In<sub>12</sub>Ga<sub>2</sub>Si<sub>7</sub>Pd<sub>14</sub> (P4mm)
functional: ML-r²SCAN
plasma frequency: 4.46 eV